Surrogate-model predictions

crystal, symmetry, system, method, remark, result
polar orthorhombic HfO2, -, nearest-neighbour configuration of Be substituting for Hf and Na at an interstitial site, estimated HSE06, shallow levels aren't counted, (-1/-3) level measured from the valence band maximum 6.05 eV
quartz (SiO2), P3221, Na at a site normally held by Si with a single O interstitial as its nearest neighbour, surrogate HSE06, shallow levels aren't counted, transition level above valence band (+2/+1) 0.82 eV
wurtzite GaN, -, Li on the Ga site next to a Lu atom occupying a Ga site, estimated HSE06, shallow levels aren't counted, E(+1/0) − E_VBM 0.1 eV
cubic diamond (C), -, Li at an interstitial site paired with Be at a site normally held by C at nearest-neighbour distance, ML-HSE06, shallow levels aren't counted, +1/0 ionization level above the VBM 0.37 eV
4H-SiC, P63mc, nearest-neighbor pair of interstitial Cl and Cl on the C site, ML-predicted HSE06, shallow levels aren't counted, transition level above valence band (+4/+2) 0.58 eV
cubic indium oxide, -, vanadium at an interstitial site paired with Be at an interstitial site, ML-predicted HSE06, shallow levels aren't counted, ε(4+/3+) − E_v 1.67 eV
cubic BN, -, complex of Sn substituting for B and interstitial F, ML-estimated HSE06, shallow levels aren't counted, location of ε(+2/+1) above the valence band edge 0.18 eV
β-Ga2O3, -, nearest-neighbour configuration of Al substituting for Ga and the Se-on-O substitution, surrogate HSE06, shallow levels aren't counted, ε(+4/+2) referenced to the valence band edge 0.73 eV